Estimates, from a fitted model

Each compound, then its ML-estimated band gap [electronvolts]
NaMnAs0.75Ag0.25: 0.9
Sr2AlLaO6: 4.7
NaLaS1.2Se1.8: 2.1
Ho0.08Tm1.92O3: 5.4
Ca2TmInTe5: 1.4
CaCdO4V: 1.9
Sr3FeS4Br: 1.6
Ga0.8Al0.2Sb2: 0.49